Machine-learning estimates for known or invented materials:

## Mg3Cd8AgTe12 in No. 1
ML-r2SCAN meta-GGA results
estimated band-gap energy: 0.0 eV

## Tl2Mg3Li2Na4CsF15 in No. 76
ML-r2SCAN meta-GGA results
bulk modulus B0: 54 GPa

## Li2ZnOF2 in Cmc21
ML-GW (G0W0 from HSE06) results
estimated band-gap energy: 7.2 eV

## Au(111) deposited on WO3(−101)
ML-r²SCAN+rVV10 with HSE06 band edges results
Schottky barrier height for electrons: 0.1 eV

## Ti2ThK2O7 in No. 36
ML-HSE06 hybrid DFT results
estimated band-gap energy: 4.1 eV

## NbBi4O7Cl3 in No. 7
ML-r2SCAN meta-GGA results
remark: without LO-TO splitting
highest phonon wavenumber at q = 0 (without LO–TO splitting): 773 cm^-1

## ScLaGe in No. 139, one lanthanum and one scandium atom with their lattice sites swapped, charge: 0
ML-r2SCAN meta-GGA results
total energy change on exchanging the positions of two nearby atoms: 1.6 eV

## Fe(110) deposited on TiN(001)
ML-r²SCAN+rVV10 results
remark: this method failed a lab check
W_sep: 2.7 J m⁻²

## Pb3Ir/a-Al2O3 interface
ML-r2SCAN meta-GGA results
remark: a learned potential made the glass; this method failed a lab check
effective workfunction Φ_eff: 4.1 eV

## Nb2Y7N9(100) slab in No. 225
ML-r2SCAN meta-GGA results
workfunction: 1.9 eV

## bcc Ga in No. 229, single aluminum impurity atom
ML-r2SCAN meta-GGA results
enthalpy of dissolution of the solute from its elemental form: 0.2 eV

## NbCsO3 in No. 12, interstitial oxygen (O_i)
ML-HSE06 hybrid DFT results
remark: further charges may be stable
donor level (+/0) above Ev: 1.3 eV